Surrogate-model predictions

Formula & Theory & Remark & Work of separation [J/m²] \\
\hline
P63/mmc MoS2(0001) on I41/a BaMoO4(101) & surrogate r²SCAN+rVV10 & - & 0.32 \\
RbHoSe$_{2}$(10$\bar{1}$4) with a HfN(100) overlayer & surrogate r²SCAN+rVV10 & this method failed a lab check: work of separation & 1.01 \\
PbS(100) with an AlGaAs$_{2}$(100) [zincblende (110)] overlayer & surrogate r²SCAN+rVV10 & - & 0.52 \\
Ca$_{2}$SnO$_{4}$(010) with a LiC(011) overlayer & surrogate r²SCAN+rVV10 & - & 1.47 \\
KCl(110) with a ZrN(100) overlayer & surrogate r²SCAN+rVV10 & this method failed a lab check: work of separation & 0.45 \\
BiInO$_{3}$(110) with a NdB$_{3}$O$_{6}$(10$\bar{1}$) overlayer & surrogate r²SCAN+rVV10 & - & 1.1 \\
Pm-3m LiTl(111) on Pm-3m CsAu(110) & surrogate r²SCAN+rVV10 & this method failed a lab check: work of separation & 0.71 \\
InI(010) with a LuN(100) overlayer & surrogate r²SCAN+rVV10 & - & 0.6 \\
Pb$_{2}$OClF(010) with a Cu$_{3}$Au(100) overlayer & surrogate r²SCAN+rVV10 & this method failed a lab check: work of separation & 0.65 \\
Mg(10$\bar{1}$0) with a FeSn(0001) overlayer & surrogate r²SCAN+rVV10 & - & 2.11 \\
Pb(100) with an Ir$_{3}$Si(001) overlayer & surrogate r²SCAN+rVV10 & - & 2.78 \\
Ti$_{5}$Si$_{4}$(101) with a ZrC(100) overlayer & surrogate r²SCAN+rVV10 & - & 2.56 \\
V$_{3}$B$_{2}$(100) with an AuSn$_{4}$(010) overlayer & surrogate r²SCAN+rVV10 & - & 2.96 \\
Pnnm OsP2(010) on Pnma SrCO3(001) & surrogate r²SCAN+rVV10 & - & 0.39 \\
Ta$_{2}$N(0001) with a Cu$_{3}$Sn(100) overlayer & surrogate r²SCAN+rVV10 & - & 3.72 \\
Pb(111) on TiC(001) (rock salt structure) & surrogate r²SCAN+rVV10 & this method has passed no lab check, and failed one on pairs that react & 1.12 \\
Ca$_{2}$Ta$_{2}$O$_{7}$(110) with a K(110) overlayer & surrogate r²SCAN+rVV10 & this method failed a lab check: work of separation & 0.67 \\
Fm-3m PaN(111) on Fm-3m MgO(100) & surrogate r²SCAN+rVV10 & this method failed a lab check: work of separation & 1.11 \\
Cmc21 Sr2Nb2O7(010) on Fd-3m Si(110) & surrogate r²SCAN+rVV10 & - & 1.25 \\
Al(111) with a MoSi$_{2}$(101) overlayer & surrogate r²SCAN+rVV10 & - & 2.43 \\
NaMgAs(101) with an Y$_{5}$Si$_{3}$(10$\bar{1}$0) overlayer & surrogate r²SCAN+rVV10 & this method failed a lab check: work of separation & 1.48 \\
C2/m Ni3Sn4(001) on Ama2 Sr2SnS4(010) & surrogate r²SCAN+rVV10 & this method failed a lab check: work of separation & 0.6 \\
I41md TaP(101) on Cmcm Hf3AlN(001) & surrogate r²SCAN+rVV10 & - & 4.76 \\
P21/m MoTe2(001) on I-42d AgGaTe2(101) & surrogate r²SCAN+rVV10 & this method failed a lab check: work of separation & 0.24 \\
TlInSe$_{2}$(100) with a CaAgP(10$\bar{1}$0) overlayer & surrogate r²SCAN+rVV10 & - & 0.97 \\
AlF$_{3}$(10$\bar{1}$4) with an Au(100) overlayer & surrogate r²SCAN+rVV10 & this method failed a lab check: work of separation & 0.35 \\
LuPO$_{4}$(110) with a CuAu$_{3}$(111) overlayer & surrogate r²SCAN+rVV10 & this method failed a lab check: work of separation & 0.75 \\
Bi$_{2}$O$_{2}$Se(101) with a PrHg(110) overlayer & surrogate r²SCAN+rVV10 & this method failed a lab check: work of separation & 1.8 \\
I41md TaP(001) on C2/m Hf2Te(001) & surrogate r²SCAN+rVV10 & - & 2.6 \\
SiC$_{2}$N$_{4}$(110) with a Hf$_{5}$Al$_{3}$N(10$\bar{1}$0) overlayer & surrogate r²SCAN+rVV10 & this method failed a lab check: work of separation & 0.67 \\
Al(100) with a Pd$_{3}$Te$_{2}$(010) overlayer & surrogate r²SCAN+rVV10 & - & 2.59 \\
Ni$_{3}$Ge(110) with a TiGe$_{2}$(010) overlayer & surrogate r²SCAN+rVV10 & - & 3.75 \\